The numbers that follow are not calculations or measurements: all are machine-learned estimates of what the specified method would give. Some random noise has been added.

For the best-site segregation energy for Pd at an interstitial site in the interfacial region of La5Si3/Si(001) (remark: an idealized interface), the surrogate r2SCAN value is -2.0 eV.
In the surrogate r2SCAN description of the TiSi/SiGe(001) heterointerface hosting the Mn interstitial (remark: an idealized interface), the bulk-to-interface transfer energy (dopant energy at the best interface site minus that in the semiconductor) is about -3.5 eV.
The surrogate HSE06 total complex binding energy (summed formation energies of the neutral constituents minus that of the neutral cluster) for a vacancy with three Mg and one Al on neighbouring lattice sites in diamond-cubic germanium is 3.6 eV.
According to surrogate HSE06, the E_b (positive = bound) for neutral pair from neutral constituents for a pair made of a tungsten interstitial and calcium on a lattice site in diamond cubic silicon (Fd-3m, #227) equals 2.2 eV.
Applied to one Pt atom in an interstitial position added to the dopant-decorated vacancy Ga3V in diamond-cubic germanium (Fd-3m) (remark: all defects neutral), surrogate HSE06 gives the interstitial-to-cluster binding energy as about 3.8 eV.
The predicted association energy (neutral defects, energy released on pairing) for vanadium on Cd's site next to interstitial Ti in zinc-blende CdTe (F-43m), using surrogate HSE06, is 2.25 eV.
